# Learned estimates of DFT results for possibly hypothetical materials

Calculations on AgBe2TaS4 (space group P1) with ML-DFT (r2SCAN) yield a clamped-ion permittivity ε∞ computed with the r2SCAN functional of 9.2.

Calculations on AlSb32Sm16Zn7 (space group No. 121) with ML-r²SCAN+rVV10 yield a free-carrier plasma frequency of 3.48 eV.

Calculations on Hf3Se4 (space group C2/m) with ML-DFT (r2SCAN) yield an electrical resistivity at 300 K of 88 μΩ cm.

With ML-DFT (r2SCAN), we obtain for 3C-SiC(100) covered by TiSb2 an interfacial energy σ of 2.01 J m-2.

With ML-r²SCAN with HSE06 band edges, we obtain for CdSe(000-1) covered by IrSn2 (remark: this method failed a lab check) a Schottky barrier Φn of 0.14 eV.

With ML-DFT (r2SCAN), we obtain for CePd2Si2 (space group No. 139) a formation energy of -0.94 eV per atom.

With ML-DFT (r2SCAN), we obtain for amorphous Si0.51Mg0.31Y0.18O1.011N0.393 (remark: a learned potential made the glass) a formation energy of -2.53 eV per atom.

Calculations on amorphous Ge21Sb11Se68 with ML-r²SCAN+D3 (remark: a learned potential made the glass) yield a predicted energy gap excluding band tails of 1.71 eV.

With ML-r²SCAN+rVV10, we obtain for amorphous Sb22Ge8Te50Se20 (remark: a learned potential made the glass) a density of 5.49 g/cc.

Calculations on S-site N (NS) in Ba3S7Sb2 (space group No. 15) (in the growth environment that most promotes this defect) with ML-r²SCAN+rVV10 with HSE06 band edges (remark: further charges may be stable) yield a formation energy (EF = Eg/2) of 3.13 eV.

Calculations on Nb3PdS6 (space group No. 148) with ML-r²SCAN, quasi-harmonic to first order yield a direction-averaged linear expansion coefficient αL(300 K) computed with the r2SCAN functional of 11.9 ppm/K.

With ML-DFT (r2SCAN), we obtain for a neutral Gd vacancy in Sr3GdSi5 (space group Fdd2) (Gd-rich) a ΔEf of 2.71 eV.

With ML-r²SCAN+rVV10, we obtain for amorphous Ni46Sn39Si15 oxynitride with 48% N (remark: a learned potential made the glass) a density of 5.67 g/cc.

With ML-HSE06 with spin–orbit coupling, we obtain for the In0.8125Ga0.1875As0.0625P0.9375/Al0.375Ga0.625As0.1875Sb0.8125 heterojunction (substrate: GaSb(001)) (remark: this method failed a lab check) a CBM of the second layer relative to the first layer of 0.64 eV.

Calculations on the InGaAs (In content 37.5%)/AlAsSb (Sb content 81.25%) heterojunction (substrate: InP(001)) with ML-HSE06 with spin–orbit coupling (remark: this method failed a lab check) yield a CBM of the second layer relative to the first layer of 0.86 eV.

With ML-DFT (r2SCAN), we obtain for HgH10C6O2 (space group No. 139) a mh* of 1.89 m₀.